Estimates for ideal, clean interfaces

Compound  Theory  Work of separation [J/m²]
hexagonal MnSb(10-10) with a cubic SrTl(110) overlayer  estimated r2SCAN+rVV10  1.49
cubic ThRh3(110) with a cubic Ir(111) overlayer  estimated r2SCAN+rVV10  4.41
orthorhombic CuSbS2(001) with a tetragonal CdZnTe2(001) [zincblende (100)] overlayer  estimated r2SCAN+rVV10  0.48
hexagonal Mg(10-10) with a cubic AuZn(110) overlayer  estimated r2SCAN+rVV10  2.06